Surrogate-model predictions

ML-predicted DFT (r2SCAN) gives Ti(i) diffusion in tetragonal tin(II) oxide in P4/nmm (q = +4) a migration barrier of 1.15 eV.

estimated hybrid DFT (HSE06) predicts that the chromium–vacancy pair moving on the carbon sublattice in 4H-carborundum in P63mc (q = -2) has a migration barrier of 4.51 eV.

ML-predicted DFT (r2SCAN) predicts that Co(i) diffusion in gallium(III) antimonide (q = +3) has a migration barrier of 0.73 eV.